* CdGa₂SiP₄ [C2/c]: ML-r2SCAN lattice contribution to the thermal conductivity at 300 K (directional average, single isotope per element, r2SCAN + BTE) 17.9 W/(m·K)
* Y4Bi2TeSe2S6 [R3m], at 300 K: ML-r²SCAN+rVV10 lattice thermal conductivity without isotope scattering 3.4 W/(m·K)
* HoSbO4 [I41/amd]: ML-r2SCAN lattice contribution to the thermal conductivity at 300 K (directional average, single isotope per element, r2SCAN + BTE) 7.0 W/(m·K)
* C₄₄H₃₀N₄ [P1̄], calculated at 300 K: ML-r2SCAN lattice thermal conductivity without isotope scattering 2.30 W/(m·K)